- Ag₃SbO₄ (011) surface in No. 13, from the bulk band edges: ML-HSE ionization energy 6.5 eV
- Ga₇NbSb₈ (320) surface in No. 216, from the bulk band edges: ML-HSE ionization energy 4.7 eV